| crystal | theory | dens. [g cm⁻³] |
|---|---|---|
| glassy Al–Si–Y–Ti–O (17.8 at.% Al, 11.1 at.% Si, 4.4 at.% Y, 3.7 at.% Ti and 63 at.% O) | an ML model of a learned potential | 3.04 |
| amorphous As52Ge15Se33 | an ML model of a learned potential | 4.41 |
| glassy SiSbTeS (atomic ratio Si:Sb:Te:S = 37:15:27:21) | an ML model of a learned potential | 3.76 |
| glassy GeTeSe (atomic ratio Ge:Te:Se = 9:12:79) | an ML model of a learned potential | 4.31 |
| glassy SbTeSe (atomic ratio Sb:Te:Se = 31:44:25) | an ML model of a learned potential | 5.69 |
| glassy Si–Y–Ta–O (17.9 at.% Si, 11.7 at.% Y, 4.8 at.% Ta and 65.5 at.% O) | an ML model of a learned potential | 4.10 |
| glassy SiAsPTeSe (atomic ratio Si:As:P:Te:Se = 11:23:23:31:12) | an ML model of a learned potential | 4.42 |
| glassy Sr–Ti–Si–O (22.4 at.% Sr, 15.1 at.% Ti, 3.3 at.% Si and 59.2 at.% O) | an ML model of a learned potential | 4.18 |
| amorphous Ga13S17Se70 | an ML model of a learned potential | 3.90 |
| glassy SiAsTeSe (atomic ratio Si:As:Te:Se = 9:22:17:52) | an ML model of a learned potential | 4.22 |
| amorphous Al48Mg27Ga25 oxide | an ML model of a learned potential | 3.25 |
| amorphous As36Sb25Te39 | an ML model of a learned potential | 5.68 |
| amorphous Ge38As10Sb4Te37S11 | an ML model of a learned potential | 5.01 |
| glassy GaSbSeS (atomic ratio Ga:Sb:Se:S = 17:16:20:47) | an ML model of a learned potential | 3.99 |
| glassy SiTeSe (atomic ratio Si:Te:Se = 33:49:18) | an ML model of a learned potential | 3.92 |
| glassy Si–Y–Ta–O (13.8 at.% Si, 11.1 at.% Y, 8.8 at.% Ta and 66.3 at.% O) | an ML model of a learned potential | 4.77 |
| amorphous Ge21Si5S43Se31 | an ML model of a learned potential | 2.84 |
| glassy Si–Zn–Ti–O–N (22.8 at.% Si, 15.4 at.% Zn, 1.2 at.% Ti, 55.2 at.% O and 5.5 at.% N) | an ML model of a learned potential | 2.97 |
| glassy Si–La–Ti–O (19.3 at.% Si, 14.3 at.% La, 2.1 at.% Ti and 64.3 at.% O) | an ML model of a learned potential | 4.12 |
| glassy La–Si–O–N (23.3 at.% La, 14.9 at.% Si, 55.6 at.% O and 6.2 at.% N) | an ML model of a learned potential | 5.12 |
| amorphous Ge95Sr5 oxynitride with 35% N | an ML model of a learned potential | 3.91 |
| glassy Si–Ta–O–N (31.3 at.% Si, 5.1 at.% Ta, 40.1 at.% O and 23.5 at.% N) | an ML model of a learned potential | 3.46 |
| glassy SiSbSe (atomic ratio Si:Sb:Se = 6:6:88) | an ML model of a learned potential | 4.09 |
| glassy Al–La–O (33.2 at.% Al, 6.8 at.% La and 60 at.% O) | an ML model of a learned potential | 3.70 |
| amorphous Ge33Sc14S37Te16 | an ML model of a learned potential | 3.92 |
| amorphous Si13Te70Se17 | an ML model of a learned potential | 4.95 |
| amorphous Si51Al33Sc16 oxide | an ML model of a learned potential | 2.59 |
| glassy Si–Ta–Mg–O (26.7 at.% Si, 4.3 at.% Ta, 2.3 at.% Mg and 66.6 at.% O) | an ML model of a learned potential | 2.89 |
| glassy GeSb (atomic ratio Ge:Sb = 52:48) | an ML model of a learned potential | 5.42 |
| amorphous Mg39As30Ti25La6 oxide | an ML model of a learned potential | 4.00 |
| glassy La–Mg–Ge–O (21.8 at.% La, 17.6 at.% Mg, 3.4 at.% Ge and 57.2 at.% O) | an ML model of a learned potential | 5.02 |
| amorphous S75Al25 oxynitride with 32% N | an ML model of a learned potential | 3.09 |